# Learned estimates of DFT results for real and hypothetical materials

Formula, Symmetry, Theory, Widest phonon gap [cm-1]
Ag2SeO4, C2/m, ML-r²SCAN, 273